Estimated by a model fitted to DFT

{"compound": "HfO2", "space_group": "Pca21", "system": "I on O's site next to interstitial Na", "method": "ML-estimated hybrid DFT (HSE06)", "binding energy (positive if they attract) (I_O(+3) + Na_i(+1) → I_O–Na_i(+4)) [eV]": -0.22}
{"compound": "aluminium nitride", "system": "complex of Ni in an interstitial position and a Cd-for-Al substitution", "method": "ML-estimated hybrid DFT (HSE06)", "binding energy (positive if they attract) (Fermi level at the valence band's top) [eV]": 0.41}